Estimates, from a fitted model

Furthermore, RbCl₀.₉Br₀.₁ exhibits an ML-estimated band gap of 7.85 electron volts.